Properties predicted by machine learning for possibly hypothetical materials (not calculations):

We ran ML-r2SCAN+rVV10 on a Ga(010) coating on BaSO4(001) (remark: this method failed a lab check) and found that its work of interfacial separation per unit area is 0.33 J/m².
When a TiN(001) coating on WO2(100) is calculated with ML-r2SCAN+rVV10 (remark: this method failed a lab check), the work of interfacial separation per unit area is 1.64 J/m².
When an Ag(111) coating on Y2Si2O7(110) is calculated with ML-r2SCAN+rVV10 (remark: this method failed a lab check), the work of interfacial separation per unit area is 0.69 J/m².
We ran ML-r2SCAN+rVV10 on Rh(111) on WC-ended W2C(110) (ζ-Fe2N structure) (remark: this method failed a lab check) and found that its work of interfacial separation per unit area is 4.89 J/m².
We ran ML-r2SCAN+rVV10 on a Mo(110) coating on zinc blende-type SiC(110) (remark: this method failed a lab check) and found that its work of interfacial separation per unit area is 4.13 J/m².
We ran ML-r2SCAN+rVV10 on a V(110) coating on BaO-terminated BaTiO3(001) (remark: this method failed a lab check) and found that its work of interfacial separation per unit area is 1.26 J/m².
We ran ML-r2SCAN+rVV10 on a Co(0001) coating on Li2O(111) (remark: this method failed a lab check) and found that its work of interfacial separation per unit area is 0.66 J/m².
We ran ML-r2SCAN+rVV10 on a Sb(0001) coating on WO3(001) (remark: this method failed a lab check) and found that its work of interfacial separation per unit area is 0.39 J/m².